formula	space group	functional	predicted band gap [eV]
potassium neptunium plutonium telluride (K$_{3}$NpPu$_{2}$Te$_{6}$)	C2/m	ML-HSE06	1.52